Estimates, from a fitted model

For each compound: ML-estimated hardness H [GPa]; ML-estimated Debye temperature θ_D [kelvin]
SrSnAs 2.5, 216
TmTlCu3.97Pd0.03 3.3, 270
Ti2Al2O7 (Fd-3m) 15, 772
Pr0.96Tb0.04As 4.5, 281
Zr0.6Hf0.4 2.0, 245
CuCo0.7Al0.3V 5.3, 401
Al2Fe6Si3 10, 637
SmGa2W 5.4, 302